SrLa₂NiP₆Rh₂ in P4̄2₁m, tetragonal by ML-r2SCAN => absorption of a small sphere in water (700 to 1350 nm) 7.65 μm²/μm³
Mg6NiPt in I4/mmm by ML-r2SCAN => interband ε2 (0.5 eV) 66
SrAl₃ intermetallic in P6₃/mmc, hexagonal by ML-r2SCAN => interband ε2 (1.5 eV) 27.4
Ho₂V₅CdIn₂Ru₄ in P1̄, triclinic by ML-r2SCAN => wavelength (dip in reflectance) 503 nm
Sr2SnSbS5 in Cmc21 by ML-r2SCAN+rVV10 => lowest plasma frequency 0.51 eV
MnSc₈Al₂ intermetallic in P1̄, triclinic by ML-r2SCAN => rms Fermi velocity 1.56 ×10⁵ m/s
Y₂Ag₃GeIn₂ in P3m1, trigonal by ML-r2SCAN => elastic constant (C44) 37.9 GPa
Ti₃Co₂Li intermetallic in P3̄m1, trigonal by ML-r2SCAN => states at Fermi level 0.61 per eV per atom